Surrogate-model predictions for possibly hypothetical materials (not first-principles results)

ML-r2SCAN run on Ta-V compound TaV3 [Fm-3m], (210) slab finished: surface energy = 2.6 J/m^2
ML-r²SCAN+D3 run on amorphous Ga9Ge21Te70 (remark: a learned potential made the glass) finished: E_form = 0.0 eV per atom
ML-RPBE run on ScHfGe2 [Amm2], (104) surface finished: adsorption energy of atomic nitrogen at the GGA-RPBE level = -0.8 eV
ML-r2SCAN run on PtAs2O6 [Pmna], 300 K finished: isotopically pure κph = 9 W/(m K)
ML-r2SCAN run on A15 Nb, isolated Ga impurity finished: enthalpy of dissolution of the solute from its elemental form = -1.0 eV
ML-r²SCAN+rVV10 with HSE06 band edges run on titanium dioxide (112) [I41/amd] grown on HfGeTe4(010) finished: valence band step from the substrate to the film = -3.4 eV
ML-r2SCAN run on amorphous Al0.69Si0.2Ti0.11O1.655 (remark: a learned potential made the glass) finished: predicted electronic gap counting tail states = 3.2 eV
ML-r²SCAN with HSE06's shift run on amorphous Cu31S66Se3 (remark: a learned potential made the glass; this method failed a lab check) finished: predicted E_Tauc = 1.6 eV
ML-HSE06 on a learned potential's paths run on CaNb4O11 [P6322], Ca migration by the vacancy mechanism, charge: 2, path: the easiest finished: migration barrier = 1.7 eV
ML-r2SCAN run on RhGeO4 [I41md] finished: predicted energy gap = 0.0 eV
ML-r2SCAN run on Li3In5P12Se3 [P2/m] finished: formation energy = -0.5 eV per atom
ML-r²SCAN with HSE06 band edges run on strontium monosilicide contact on germanium(111) (remark: this method failed a lab check) finished: n-type Schottky barrier = 0.6 eV
ML-r²SCAN+U and HSE06 run on MoGeP3O11 [R-3c] finished: high-frequency dielectric constant ε∞ = 2.8
ML-r2SCAN run on Y6BeSiGe6O24 [P1] finished: mh = 10 mₑ
ML-r2SCAN run on amorphous Fe56Si19Ta25 (remark: a learned potential made the glass; the modulus is about 15% above a fully relaxed glass's) finished: elastic modulus = 167 GPa
ML-HSE06 run on RbInGeCl6 [P-1] finished: high-frequency dielectric constant ε∞ = 3.0
ML-r²SCAN+rVV10 run on Ca4SbNTe [Cmcm] (remark: without LO-TO splitting) finished: highest Γ-point phonon frequency = 453 cm^-1
ML-HSE06 run on lithium palladium fluoride LiPd2F6 [P21/c] finished: predicted energy gap = 1.8 eV
ML-r²SCAN+rVV10 run on C12H10Br2Zn2N2 [P-1] finished: mh = 5 mₑ
ML-r²SCAN with HSE06 band edges run on yttrium monoselenide contact on CdZnTe2(001) (remark: this method failed a lab check) finished: n-type Schottky barrier = 0.6 eV
ML-r²SCAN+rVV10 with HSE06 band edges run on VNi3(001)/gallium(III) selenide (010) stack (remark: this method failed a lab check) finished: n-type Schottky barrier = 0.8 eV
ML-r²SCAN+rVV10 with HSE06 band edges run on Cu2ZnGeS4 [Pc], Zn monovacancy (V_Zn), optimal growth conditions for forming the defect (remark: further charges may be stable) finished: defect formation energy E^f for a mid-gap Fermi level = 0.6 eV
ML-BEEF-vdW, on RPBE's structures run on La-Ir-Ag compound La6Ir3Ag [P21/m], (10-1) slab finished: BEEF-vdW hydrogen adsorption energy E_ads = -0.6 eV
ML-r2SCAN run on Sc3Os on a-Al2O3 (remark: a learned potential made the glass) finished: work per unit area to separate the interface without relaxation = 3.6 J/m^2
ML-r²SCAN+rVV10 run on K3ThSn9Sb3Te16Se [P3m1] finished: predicted energy gap = 0.5 eV
ML-r2SCAN run on Sr-doped Mo at 700 K finished: Gibbs free energy of grain boundary segregation = -2.2 eV
ML-r2SCAN run on In2HfF6 [P-3m1] finished: mh = 0.7 mₑ
ML-r2SCAN run on Sc8CAs3Se3 [R-3m], (10-11) slab finished: surface energy = 1.0 J/m^2
ML-r2SCAN run on Zr2Sc3Ti2Al3 [C2/m] finished: bulk modulus K = 88 GPa
ML-r2SCAN run on LaGdO2Cl2 [P4mm] finished: mh = 2.4 mₑ
ML-r2SCAN run on Ca-Mg-In compound Ca4MgIn5 [P4/mmm], (001) slab finished: surface energy = 0.8 J/m^2
ML-r²SCAN, quasi-harmonic to first order run on Bi2InO4F [I-4m2] finished: r2SCAN-calculated average linear thermal expansivity at room temperature = 10 ppm/K